Predictions of a model fitted to DFT for real and hypothetical materials

At the ML-r2SCAN and r2SCAN+rVV10 level, Ca6Mg15Sb16 (Cmce) shows a reflectance below the gap of 0.296.
At the ML-DFT-HSE06 level, Sr11Sc2Se2S12 (P-42m) shows a reflectance below the gap of 0.125.
According to ML-DFT-HSE06, Ag<sub>2</sub>CdSiTe<sub>4</sub> (I4/mcm) has a reflectance below the gap of 0.251.
According to ML-r2SCAN and r2SCAN+rVV10, Mg<sub>3</sub>CdTe<sub>4</sub> (P-43m) has a reflectance below the gap of 0.161.
According to ML-DFT-HSE06, Sc3TaO7 (Cmcm) has a reflectance below the gap of 0.126.
At the ML-r2SCAN and r2SCAN+rVV10 level, RbScS<sub>2</sub> (C2/c) shows a reflectance below the gap of 0.111.
At the ML-DFT-HSE06 level, ZnGa<sub>2</sub>TeS<sub>3</sub> (P1) shows a reflectance below the gap of 0.180.
At the ML-DFT-r2SCAN level, Sr5Nb4O15 (P-3c1) shows a reflectance below the gap of 0.130.
At the ML-DFT-HSE06 level, Ga4SnSb4Se2S12 (R-3) shows a reflectance below the gap of 0.211.
At the ML-DFT-HSE06 level, ScNiSb (F-43m) shows a reflectance below the gap of 0.351.
According to ML-DFT-HSE06, SrCuSi<sub>2</sub>O<sub>6</sub> (Pnc2) has a reflectance below the gap of 0.0641.
At the ML-DFT-r2SCAN level, RbZnNbO4 (P21) shows a reflectance below the gap of 0.068.
According to ML-DFT-r2SCAN, BaCa<sub>3</sub>ScFeO<sub>7</sub> (P6<sub>3</sub>mc) has a reflectance below the gap of 0.115.
At the ML-DFT-HSE06 level, FeGa2Te4 (I-42m) shows a reflectance below the gap of 0.246.
According to ML-DFT-HSE06, Ba5Ta4O15 (P-3c1) has a reflectance below the gap of 0.118.
According to ML-r2SCAN and r2SCAN+rVV10, Ge<sub>2</sub>O<sub>3</sub>(MoO<sub>4</sub>) (Pmn2<sub>1</sub>) has a reflectance below the gap of 0.095.